| compound | space group | theory | result |
|---|---|---|---|
| purple plague | C2/m | ML-r²SCAN+rVV10 | ħω_p,min 5.2 eV |
| Zr3Ru2In4 | C2/m | ML-DFT-r2SCAN | interband contribution to ε2 at 1 eV 32 |